Surrogate-model predictions

- AuZn(110)/LaSb(100): ML-r2SCAN+rVV10 work of interfacial separation 1.4 J m-2